# A fitted model's guesses for known or invented materials

Task: estimate the ML-r2SCAN+rVV10 result for the AgScSe2(10-10)/gallium phosphate (10-12) interface (remark: this method failed a lab check).
Answer: work of separation 1.38 J/m²

Q: What does ML-r2SCAN+rVV10 give for the VTc(100)/calcium chromate (100) interface (remark: this method failed a lab check)?
A: The work of separation is 2.88 J/m².